Estimated by a model fitted to DFT

When F on O's site next to Ge on Ti's site in rutile TiO2 is calculated with estimated HSE06, the complex binding energy for total charge +1 is -0.03 eV.
We ran ML-HSE06 on the N_O substitutional defect adjacent to the Ga_O substitutional defect in cuprite Cu2O and found that its pair binding energy (Ga_O(-1) + N_O(-1) → Ga_O–N_O(-2)) is -0.16 eV.
When the In_Ga-As_i complex in zinc-blende GaAs [F-43m] is calculated with estimated HSE06 (remark: shallow levels aren't counted), the (+2/+1) level measured from the valence band maximum is 0.09 eV.
When Si at a site normally held by In and Fe at a site normally held by In side by side in zinc-blende InP is calculated with ML-predicted HSE06 (remark: shallow levels aren't counted), the +1/0 charge-state transition energy above the VBM is 0.42 eV.
We ran estimated r2SCAN on La substituting Be and migrating via a Be vacancy carrying total charge -1 in BeO (wurtzite) and found that its migration energy is 2.59 eV.
We ran estimated HSE06 on one C atom in an interstitial position as a nearest neighbour of Cd occupying one Si site in hafnon, HfSiO4 (remark: shallow levels aren't counted) and found that its position of the -2/-3 level above the VBM is 5.54 eV.
We ran surrogate HSE06 on a complex of a vanadium interstitial and Al on the Ga site in monoclinic Ga2O3 and found that its E_bind ((Al_Ga-vanadium_i)^{+1} from Al_Ga^{0} + vanadium_i^{+1}, positive if bound) is 0 eV.
When Ba replacing a Hf atom paired with a Mn interstitial in baddeleyite-type HfO2 is calculated with estimated HSE06 (remark: shallow levels aren't counted), the -1/-2 ionization level above the VBM is 4 eV.
When B on Zr's site next to Ti on Zr's site in Hf0.5Zr0.5O2 in hafnia's polar orthorhombic form, with Hf and Zr in alternate (001) planes is calculated with ML-predicted HSE06 (remark: shallow levels aren't counted), the (+1/0) level measured from the valence band maximum is 0.83 eV.
When a substitutional Au impurity neighboring a vanadium interstitial in Ge is calculated with ML-hybrid DFT (HSE06) (remark: shallow levels aren't counted), the trap level Et − Ev (+1/0) is 0.14 eV.
We ran ML-estimated HSE06 on a complex of As on the In site and C in place of one O atom in cubic In2O3 (remark: shallow levels aren't counted) and found that its E_C − ε(+6/+4) is 1.35 eV.
We ran ML-predicted HSE06 on Ag on the C sublattice directly beside the Sc-on-Si substitution in 4H-SiC and found that its binding energy for Ag_C(+2) + Sc_Si(0) → Ag_C–Sc_Si(+2) is 1.72 eV.
We ran ML-HSE06 on Te on S's site next to interstitial H in tungstenite (WS2) [P63/mmc] (remark: shallow levels aren't counted) and found that its +1/-1 level relative to the VBM is 1.1 eV.
We ran ML-estimated HSE06 on the 1NN complex of the N_i defect with the S-on-C substitution in C [Fd-3m] and found that its binding energy (positive if they attract) (Fermi level at the valence band's top) is -0.37 eV.
We ran ML-estimated HSE06 on the F_O-Cl_i pair in rutile GeO2 and found that its binding energy (positive if they attract) (F_O(+1) + Cl_i(+1) → F_O–Cl_i(+2)) is -0.06 eV.
We ran ML-estimated HSE06 on the nearest-neighbour configuration of the Ti_Al substitutional defect and the Fe_Al substitutional defect in alpha-Al2O3 [R-3c] and found that its reaction energy gain for Fe_Al(-2) + Ti_Al(-1) → Fe_Al–Ti_Al(-3) is -0.43 eV.
We ran ML-HSE06 on Ca on Zr's site next to Zn on Si's site in zircon, ZrSiO4 and found that its neutral-state association energy is 0.85 eV.
We ran estimated HSE06 on a complex of a vacancy on the Te sublattice and substitutional Y on the Zn site at nearest-neighbour separation in ZnTe [F-43m] (remark: shallow levels aren't counted) and found that its +1/-1 charge-state transition energy above the VBM is 2.01 eV.
We ran ML-estimated HSE06 on Al in place of one In atom paired with a N_As substitution in In0.5Ga0.5As, with In and Ga in alternate (001) planes (the real alloy is mostly random) and found that its binding energy for E_F pinned at the valence band's top is -0.03 eV.
We ran ML-estimated HSE06 on Sr substituting for Al beside Sc in place of one Al atom in wurtzite AlN and found that its binding energy (positive if they attract) (between neutral defects) is 0.06 eV.
We ran estimated HSE06 on the interstitial Lu atom in charge state +3 in MoS2 [P63/mmc] (bulk 2H) and found that its energy barrier for diffusion (excluding formation) is 1.42 eV.
We ran ML-predicted HSE06 on a Na atom occupying a Zn site paired with a vacant Zn site in InGaZnO4 [P2/m] (an ordered alloy) (remark: shallow levels aren't counted) and found that its 0/-3 level relative to the VBM is 1.7 eV.
We ran estimated HSE06 on a complex of Ag replacing a Si atom and an extra, interstitial Ni atom in diamond cubic Si [Fd-3m] and found that its energy released by the reaction Ag_Si(-1) + Ni_i(0) → Ag_Si–Ni_i(-1) is 0.9 eV.
We ran surrogate HSE06 on the nearest-neighbour configuration of substitutional Mg on the Ga site and Nb substituting for Ga in wurtzite GaN and found that its energy gain upon Mg_Ga(-1) + Nb_Ga(+1) → Mg_Ga–Nb_Ga(0) is 0.63 eV.
When Ge on La's site next to S on O's site in hexagonal La2O3 is calculated with ML-HSE06, the binding energy (positive if they attract) (Ge_La(+1) + S_O(+6) → Ge_La–S_O(+7)) is 0.87 eV.
When Si on Zr's site next to Te on O's site in monoclinic ZrO2 [P21/c] is calculated with ML-predicted HSE06 (remark: shallow levels aren't counted), the +4/+2 ionization level above the VBM is 1.39 eV.
When Y on Zn's site next to a vacancy of O in wurtzite ZnO [P63mc] is calculated with ML-HSE06, the binding energy (Fermi level at mid-gap) is -0.81 eV.
We ran ML-estimated HSE06 on an interstitial Cr atom and one As atom in place of a host La atom side by side in rhombohedral LaAlO3 [R-3c] (remark: shallow levels aren't counted) and found that its transition level above valence band (+4/+2) is 1.88 eV.
We ran ML-predicted HSE06 on a nearest-neighbor pair of substitutional S on the O sublattice and a P_O substitution in α-quartz SiO2 (remark: shallow levels aren't counted) and found that its thermodynamic +2/+1 level above the valence band is 1.47 eV.
When Fe at an interstitial site paired with La on the W sublattice at nearest-neighbour distance in 2H-WSe2 is calculated with ML-HSE06 (remark: shallow levels aren't counted), the E_C − ε(+1/0) is 1.03 eV.
When F on O's site next to Zr on Si's site in sinoite (Si2N2O) is calculated with surrogate HSE06 (remark: shallow levels aren't counted), the CBM-referenced depth of ε(-1/-3) is 0.41 eV.
We ran ML-predicted r2SCAN on Bi migration by the interstitial mechanism in SnO2 [P42/mnm] (rutile, charge +5) and found that its long-range migration barrier is 1.72 eV.